Rough figures, taken from calculations and perturbed at random.

The approximate r2SCAN ΔG_seg at grain boundaries for P dissolved in Ir at 800 K is -1.97 eV.
This section concerns aluminum replacing silicon at site 2 (surrounded by 2 Ge and 2 Si) in atomic layer 2 of sample 3 of an amorphous Ti0.50(Si,Ge)0.50 contact on Si0.5Ge0.5, whose segregation energy with respect to a bulk site in approximate r2SCAN (Ansatz, on VASP's structure) is about -0.53 eV.
Based on approximate HSE06, the metastable (+2/+1) defect level below the bottom of the conduction band for a nearest-neighbor O_i–O_i pair in monoclinic HfZrO4 (Pc, an ordered alloy) is estimated at 4.4 eV.
System: Ge on (110) Si with Ga substitution for either Ge or Si at the interface (1.59×10¹⁴ per cm²); functional: approximate HSE06; segregation energy from bulk Si: -0.44 eV.
For InP0.625As0.375/InP0.1875As0.8125, (001) orientation, at the in-plane lattice constant of GaSb, the conduction-band edge of InAs0.8125P0.1875 above that of InAs0.375P0.625 expected from approximate HSE06 with spin–orbit coupling is 0.10 eV.
Approximate HSE06 | a nearest-neighbor Li_Al–Sc_Al pair in w-AlN | complex binding energy for Li_Al′ + Sc_Al^× ⇌ (Li_Al-Sc_Al)′ (positive = bound) | about -0.06 eV
For Sc on Hf's site next to W on Hf's site in HfZrO4 (Pc, an ordered alloy), the (−1/−2) defect level below the bottom of the conduction band at the approximate HSE06 level of theory is about 1.01 eV.
Note on diffusion of interstitial gallium in hexagonal La2O3 (charge state +1): 2D migration barrier in the (0 0 1) plane with approximate HSE06 is 1.6 eV.
Turning to a Σ19(116) grain boundary in Cu with C at interstitial site 1 and substitutional C at the loose site, the approximate r2SCAN grain boundary segregation energy per defect amounts to -1.52 eV.
Entry for C on O's site next to Ge on Si's site in α-quartz SiO2 (P3221) (remark: C_O–Ge_Si can rearrange into a lower defect): approximate PBE0 (−1/−2) defect level above the top of the valence band = 6.24 eV.
